Surrogate-model predictions

Task: estimate the ML-predicted hybrid DFT (HSE06) result for a complex of B incorporated on the C sublattice and Mg incorporated on the Si sublattice in 4H-SiC.
Answer: binding energy of the complex (B_C^- + Mg_Si^0 ⇌ (B_C-Mg_Si)^-, positive means attraction) 1.14 eV

Q: What does estimated hybrid DFT (HSE06) give for a complex of La incorporated on the Hf sublattice and Mo incorporated on the Hf sublattice in o-HfO2 [Pca2_1]?
A: The binding energy of the complex (La_Hf^- + Mo_Hf^2+ ⇌ (La_Hf-Mo_Hf)^+, positive means attraction) is 0.56 eV.